# Estimates from a network trained on simulations for known or invented materials

1. Al impurity in Ir at T = 800 K: ML-DFT-r2SCAN free energy of segregation to grain boundaries -0.22 eV
2. Ca impurity in Cu at T = 700 K: ML-DFT-r2SCAN free energy of segregation to grain boundaries -1.35 eV
3. Pb in Au at 700 K: ML-DFT-r2SCAN free energy of segregation to grain boundaries -0.46 eV
4. Hf in W at 850 K: ML-DFT-r2SCAN free energy of segregation to grain boundaries -0.62 eV
5. H impurity in Al at T = 900 K: ML-DFT-r2SCAN free energy of segregation to grain boundaries -0.18 eV
6. As impurity in Ni at T = 550 K: ML-DFT-r2SCAN free energy of segregation to grain boundaries -0.64 eV
7. In impurity in Ag at T = 500 K: ML-DFT-r2SCAN free energy of segregation to grain boundaries -0.13 eV
8. Br impurity in Pt at T = 850 K: ML-DFT-r2SCAN free energy of segregation to grain boundaries -0.93 eV
9. Se impurity in Mo at T = 500 K: ML-DFT-r2SCAN free energy of segregation to grain boundaries -1.50 eV
10. P impurity in Al at T = 500 K: ML-DFT-r2SCAN free energy of segregation to grain boundaries -0.60 eV
11. Co impurity in Pt at T = 900 K: ML-DFT-r2SCAN free energy of segregation to grain boundaries 0.05 eV
12. B impurity in Al at T = 400 K: ML-DFT-r2SCAN free energy of segregation to grain boundaries -0.88 eV
13. Ga impurity in Cu at T = 800 K: ML-DFT-r2SCAN free energy of segregation to grain boundaries -0.22 eV
14. Nb impurity in Ir at T = 800 K: ML-DFT-r2SCAN free energy of segregation to grain boundaries -0.32 eV
15. O impurity in Au at T = 750 K: ML-DFT-r2SCAN free energy of segregation to grain boundaries -0.35 eV
16. Pd in Al at 500 K: ML-DFT-r2SCAN free energy of segregation to grain boundaries -0.38 eV
17. H impurity in Cu at T = 700 K: ML-DFT-r2SCAN free energy of segregation to grain boundaries -0.20 eV
18. Cl impurity in Ag at T = 650 K: ML-DFT-r2SCAN free energy of segregation to grain boundaries -0.49 eV
19. Ga impurity in Cu at T = 750 K: ML-DFT-r2SCAN free energy of segregation to grain boundaries -0.22 eV
20. Re impurity in Cu at T = 900 K: ML-DFT-r2SCAN free energy of segregation to grain boundaries -0.26 eV
21. Rh impurity in Cu at T = 850 K: ML-DFT-r2SCAN free energy of segregation to grain boundaries -0.13 eV
22. Hg in Mo at 600 K: ML-DFT-r2SCAN free energy of segregation to grain boundaries -1.28 eV
23. Sn in hcp Co at 450 K: ML-DFT-r2SCAN free energy of segregation to grain boundaries -0.58 eV
24. Cd in Ti at 600 K: ML-DFT-r2SCAN free energy of segregation to grain boundaries -0.26 eV
25. Te in Ti at 750 K: ML-DFT-r2SCAN free energy of segregation to grain boundaries -0.44 eV
26. Hf impurity in Ta at T = 550 K: ML-DFT-r2SCAN free energy of segregation to grain boundaries -0.45 eV
27. Hg in Al at 550 K: ML-DFT-r2SCAN free energy of segregation to grain boundaries -0.44 eV
28. Be impurity in Cu at T = 850 K: ML-DFT-r2SCAN free energy of segregation to grain boundaries -0.40 eV
29. Na in Ag at 450 K: ML-DFT-r2SCAN free energy of segregation to grain boundaries -0.28 eV
30. Cd impurity in Pt at T = 550 K: ML-DFT-r2SCAN free energy of segregation to grain boundaries -0.21 eV
31. Te impurity in Cu at T = 750 K: ML-DFT-r2SCAN free energy of segregation to grain boundaries -0.92 eV
32. Mg in Ag at 500 K: ML-DFT-r2SCAN free energy of segregation to grain boundaries -0.14 eV